Predictions of a model fitted to DFT for materials that may not exist

With an ML model of a dielectric-dependent hybrid+SOC, we obtain for the KNbO3/SrSnxTi1−xO3 (x = 0.25) heterojunction on a (001) SrZr0.5Ti0.5O3 substrate (remark: this method failed a lab check) an electron barrier from the first layer into the second of 0.70 eV.

Calculations on the CaxPb1−xHfO3 (x = 0.5)/BiYO3 heterojunction on a (001) BaTiO3 substrate with an ML model of a dielectric-dependent hybrid+SOC (remark: this method failed a lab check) yield an electron barrier from the first layer into the second of -0.70 eV.

Calculations on the Sr0.5Pb0.5Sn0.75Ti0.25O3/BiAlxY1−xO3 (x = 0.5) heterojunction on a (001) LaAl0.5Y0.5O3 substrate with an ML model of a dielectric-dependent hybrid+SOC (remark: this method failed a lab check) yield an electron barrier from the first layer into the second of -0.42 eV.

With an ML model of a dielectric-dependent hybrid+SOC, we obtain for the β-(AlxGa1−x)2O3 (x = 0.375)/β-(AlxIn1−x)2O3 (x = 0.75) heterojunction on a (001) β-Al0.5Ga1.5O3 substrate (remark: this method failed a lab check) an electron barrier from the first layer into the second of 0.12 eV.

With an ML model of a dielectric-dependent hybrid+SOC, we obtain for the Ba0.5Ca0.5Zr0.75Ge0.25O3/NaSbO3 heterojunction on a (001) BiAl0.25Sc0.75O3 substrate (remark: this method failed a lab check) an electron barrier from the first layer into the second of -3.01 eV.

With an ML model of a dielectric-dependent hybrid+SOC, we obtain for the SrZrxSn1−xO3 (x = 0.5)/BaxCa1−xSnO3 (x = 0.5) heterojunction on a (001) SrZrO3 substrate (remark: this method failed a lab check) an electron barrier from the first layer into the second of -2.98 eV.

With an ML model of a dielectric-dependent hybrid+SOC, we obtain for BaHf0.5Ti0.5O3/SrSnO3 on Sr0.5Pb0.5HfO3(001) (remark: this method failed a lab check) an electron barrier from the first layer into the second of -0.69 eV.

With an ML model of a dielectric-dependent hybrid+SOC, we obtain for the β-(AlxGa1−x)2O3 (x = 0.375)/β-(InxGa1−x)2O3 (x = 0.125) heterojunction on a (001) β-Al1.5In0.5O3 substrate (remark: this method failed a lab check) an electron barrier from the first layer into the second of -0.80 eV.

With an ML model of a dielectric-dependent hybrid+SOC, we obtain for the Sr0.5Pb0.5Zr0.5Sn0.5O3/Ca0.5Pb0.5Hf0.75Ti0.25O3 heterojunction on a (001) KTaO3 substrate (remark: this method failed a lab check) an electron barrier from the first layer into the second of -0.28 eV.

With an ML model of a dielectric-dependent hybrid+SOC, we obtain for the β-(AlxGa1−x)2O3 (x = 0.25)/β-Al1.25In0.5Ga0.25O3 heterojunction on a (001) β-Ga2O3 substrate (remark: this method failed a lab check) an electron barrier from the first layer into the second of 0.07 eV.

With an ML model of a dielectric-dependent hybrid+SOC, we obtain for the β-(AlxGa1−x)2O3 (x = 0.625)/β-Al0.25In0.5Ga1.25O3 heterojunction on a (010) β-Al0.75In0.25GaO3 substrate (remark: this method failed a lab check) an electron barrier from the first layer into the second of -1.59 eV.

Calculations on β-Al1.5In0.5O3/β-Al1.5Ga0.5O3 on β-Al0.25Ga1.75O3(001) with an ML model of a dielectric-dependent hybrid+SOC (remark: this method failed a lab check) yield an electron barrier from the first layer into the second of 0.48 eV.

Calculations on the SrSnO3/KTaO3 heterojunction on a (001) YInO3 substrate with an ML model of a dielectric-dependent hybrid+SOC (remark: this method failed a lab check) yield an electron barrier from the first layer into the second of -0.18 eV.

Calculations on AgNbO3/CaZrO3 on SrSnO3(001) with an ML model of a dielectric-dependent hybrid+SOC (remark: this method failed a lab check) yield an electron barrier from the first layer into the second of 2.66 eV.

With an ML model of a dielectric-dependent hybrid+SOC, we obtain for the SrSnxTi1−xO3 (x = 0.75)/KTaxSb1−xO3 (x = 0.5) heterojunction on a (001) AgNbO3 substrate (remark: this method failed a lab check) an electron barrier from the first layer into the second of -0.24 eV.

Calculations on the KNbO3/BaZrO3 heterojunction on a (001) AgNbO3 substrate with an ML model of a dielectric-dependent hybrid+SOC (remark: this method failed a lab check) yield an electron barrier from the first layer into the second of 2.10 eV.

With an ML model of a dielectric-dependent hybrid+SOC, we obtain for the CaxPb1−xHfO3 (x = 0.5)/YScO3 heterojunction on a (001) BiGaO3 substrate (remark: this method failed a lab check) an electron barrier from the first layer into the second of 1.42 eV.

With an ML model of a dielectric-dependent hybrid+SOC, we obtain for the LaxY1−xGaO3 (x = 0.5)/LaAlO3 heterojunction on a (001) La0.5Y0.5ScO3 substrate (remark: this method failed a lab check) an electron barrier from the first layer into the second of -0.20 eV.

Calculations on the SrSnO3/SrSnxTi1−xO3 (x = 0.5) heterojunction on a (001) SrTiO3 substrate with an ML model of a dielectric-dependent hybrid+SOC (remark: this method failed a lab check) yield an electron barrier from the first layer into the second of 1.03 eV.

Calculations on the β-AlGaO3/β-(AlxGa1−x)2O3 (x = 0.75) heterojunction on a (010) β-Al0.5In0.25Ga1.25O3 substrate with an ML model of a dielectric-dependent hybrid+SOC (remark: this method failed a lab check) yield an electron barrier from the first layer into the second of 0.38 eV.

Calculations on PbSnO3/BaTiO3 on KTaO3(001) with an ML model of a dielectric-dependent hybrid+SOC (remark: this method failed a lab check) yield an electron barrier from the first layer into the second of -0.23 eV.

Calculations on the LaGaO3/LaScO3 heterojunction on a (001) PbZr0.5Ge0.5O3 substrate with an ML model of a dielectric-dependent hybrid+SOC (remark: this method failed a lab check) yield an electron barrier from the first layer into the second of 0.72 eV.

Calculations on the LaInO3/KTaxNb1−xO3 (x = 0.25) heterojunction on a (001) KNbO3 substrate with an ML model of a dielectric-dependent hybrid+SOC (remark: this method failed a lab check) yield an electron barrier from the first layer into the second of -2.07 eV.

Calculations on the Ba0.5Sr0.5Ti0.5Ge0.5O3/LaxBi1−xGaO3 (x = 0.5) heterojunction on a (001) NdScO3 substrate with an ML model of a dielectric-dependent hybrid+SOC (remark: this method failed a lab check) yield an electron barrier from the first layer into the second of 0.31 eV.

With an ML model of a dielectric-dependent hybrid+SOC, we obtain for the KxAg1−xNbO3 (x = 0.5)/SrZrO3 heterojunction on a (001) BaSn0.5Ti0.5O3 substrate (remark: this method failed a lab check) an electron barrier from the first layer into the second of 2.41 eV.

With an ML model of a dielectric-dependent hybrid+SOC, we obtain for the β-AlxIn1−xGaO3 (x = 0.75)/β-(AlxGa1−x)2O3 (x = 0.25) heterojunction on a (001) β-Al0.75In0.5Ga0.75O3 substrate (remark: this method failed a lab check) an electron barrier from the first layer into the second of -0.10 eV.

Calculations on the β-AlInxGa1−xO3 (x = 0.25)/β-Al1.25In0.25Ga0.5O3 heterojunction on a (010) β-Ga2O3 substrate with an ML model of a dielectric-dependent hybrid+SOC (remark: this method failed a lab check) yield an electron barrier from the first layer into the second of 0.13 eV.

With an ML model of a dielectric-dependent hybrid+SOC, we obtain for the LaScO3/BaxPb1−xHfO3 (x = 0.5) heterojunction on a (001) PrScO3 substrate (remark: this method failed a lab check) an electron barrier from the first layer into the second of -1.70 eV.

With an ML model of a dielectric-dependent hybrid+SOC, we obtain for the KNbO3/SrxPb1−xZrO3 (x = 0.5) heterojunction on a (001) PrScO3 substrate (remark: this method failed a lab check) an electron barrier from the first layer into the second of 2.12 eV.

With an ML model of a dielectric-dependent hybrid+SOC, we obtain for the LaGaO3/BaTiO3 heterojunction on a (001) Sr0.5Pb0.5TiO3 substrate (remark: this method failed a lab check) an electron barrier from the first layer into the second of -2.19 eV.

With an ML model of a dielectric-dependent hybrid+SOC, we obtain for the KxNa1−xTaO3 (x = 0.5)/PbTiO3 heterojunction on a (001) AgNbO3 substrate (remark: this method failed a lab check) an electron barrier from the first layer into the second of -0.25 eV.

With an ML model of a dielectric-dependent hybrid+SOC, we obtain for Y0.5Bi0.5ScO3/LaScO3 on NdScO3(001) (remark: this method failed a lab check) an electron barrier from the first layer into the second of 1.14 eV.